Surrogate-model predictions

crystal	method	remark	work of separation W_sep [J/m2]
film of hexagonal Be(0001) on rhombohedral Ni3S2(10-11)	ML-estimated r2SCAN+rVV10	-	1.65
Fm-3m HoTe(100) on P6/mmm YB2(10-11)	ML-estimated r2SCAN+rVV10	-	1.45
P-31m CaSb2O6(11-20) on Fd-3m Si(111)	ML-estimated r2SCAN+rVV10	-	3.32
P63/mmc PtSb(10-10) on Im-3m Na(110)	ML-estimated r2SCAN+rVV10	-	1.35
I4/mmm Sr2ZnN2(001) on Cmc21 SrBi2Ta2O9(100)	ML-estimated r2SCAN+rVV10	-	1.5
α-cristobalite-structured SiO2(101) with a Zn(0001) overlayer	ML-estimated r2SCAN+rVV10	this method failed a lab check: a work of adhesion's change between two substrates	0.24
film of rhombohedral NaScO2(10-14) on hexagonal CdSe(11-20)	ML-estimated r2SCAN+rVV10	-	0.34
film of hexagonal Nb5N6(0001) on cubic TiIr3(111)	ML-estimated r2SCAN+rVV10	-	2.98
Fd-3m TiW(111) [bcc (111)] on Fm-3m PrH2(110)	ML-estimated r2SCAN+rVV10	-	2.47
film of orthorhombic FeAl3Si2(001) on tetragonal CrO2(110)	ML-estimated r2SCAN+rVV10	-	3.46
film of hexagonal Pd2Ge(10-10) on cubic SrTl(110)	ML-estimated r2SCAN+rVV10	-	2.26
film of trigonal TiS2(0001) on tetragonal K2MgH4(001)	ML-estimated r2SCAN+rVV10	-	0.39
Cu(001) on LaScO3(100) (orthorhombic perovskite structure)	ML-estimated r2SCAN+rVV10	this method failed a lab check: a work of adhesion's change between two substrates	1.23
film of cubic BaNbO3(100) on tetragonal Ba2ZrO4(001)	ML-estimated r2SCAN+rVV10	this method failed a lab check: work of separation	2.99
film of cubic Nb3Al2C(100) on hexagonal TiB2(10-12)	ML-estimated r2SCAN+rVV10	-	4.05
film of hexagonal ScB2(11-20) on tetragonal AgGaSe2(101)	ML-estimated r2SCAN+rVV10	this method failed a lab check: work of separation	1.55
film of orthorhombic YGe(111) on orthorhombic PtGe2(010)	ML-estimated r2SCAN+rVV10	-	2
Fm-3m Co(110) on Fdd2 Sr3P4(100)	ML-estimated r2SCAN+rVV10	this method failed a lab check: work of separation	2.52
Fd-3m LiZn(100) on P6/mmm MgB2(10-10)	ML-estimated r2SCAN+rVV10	-	2.77
film of tetragonal Cs2HgO2(110) on rhombohedral SmSI(0001)	ML-estimated r2SCAN+rVV10	-	0.29
Pm-3m LaB6(111) on Cmcm YGe3(001)	ML-estimated r2SCAN+rVV10	-	1.43
Pbcn W2C(010) on R-3c TeO3(01-12)	ML-estimated r2SCAN+rVV10	this method failed a lab check: work of separation	6.6
film of hexagonal NiSb(10-10) on trigonal Ti2O(0001)	ML-estimated r2SCAN+rVV10	-	3.01
film of face-centered cubic Pb(100) on tetragonal Dy2O2Te(102)	ML-estimated r2SCAN+rVV10	this method failed a lab check: work of separation	0.57